Rough figures, taken from calculations and perturbed at random

Calculations on tantalum diffusing interstitially in 3C-carborundum (q = +4, unpaired electrons: 1) with approximate DFT-HSE06 yield a barrier to long-range migration in three dimensions of 2.31 eV.